Learned estimates of DFT results for real and hypothetical materials:

| Crystal | Symmetry | Case | Theory | Remark | Result |
|---|---|---|---|---|---|
| Sc4Ti2Mn3Ga15 | No. 59 | - | ML-r²SCAN | - | minimum unscreened plasma energy over polarizations 1.71 eV |
| amorphous Hf74Ti20Al6 oxide | - | - | ML-r2SCAN+rVV10 | a learned potential made the glass | mean bond length 2.063 Å |
| H10C17N2 | P21 | - | ML-r2SCAN+rVV10 shifted to the HSE06 gap | - | real part of the complex refractive index at 589 nm 2.34 |
| Fr2Se2 | No. 71 | - | ML-r2SCAN+rVV10 | - | mean atomic volume 46.8 Å3/atom |
| Li2Sr2CeSe5 | No. 156 | - | ML-r2SCAN+rVV10 | - | energy separation to the next conduction band 0.06 eV |
| Bi4Mn3ScO12 | No. 5 | - | ML-r2SCAN+U | - | T_Debye 371 K |
| AgAl5Se8 | No. 5 | Fe_Ag, at the chemical potential limit most favorable to the defect | ML-r2SCAN+rVV10 with HSE06 band edges | further charges may be stable | E_f(q = +1, E_F = E_VBM) -0.74 eV |
| Ca2MnBr6 | No. 162 | - | ML-r2SCAN+U+rVV10 shifted to the HSE06 gap | - | Abbe number 33.6 |
| Mg8TiAl8Zn7Ni16 | No. 121 | - | ML-r²SCAN | - | single-crystal elastic constant C13 91 GPa |
| Ta6TiAl6FePt2 | P3m1 | - | ML-r²SCAN | - | largest intraband plasma frequency 2.28 eV |
| BaY6Si3Sc6O24F2 | No. 156 | - | ML-r²SCAN | - | single-crystal elastic constant C11 261 GPa |
| Sc5Ni6Ag4Sn5 | No. 166 | - | ML-r²SCAN | - | ε″ (interband, 1 eV) 27.1 |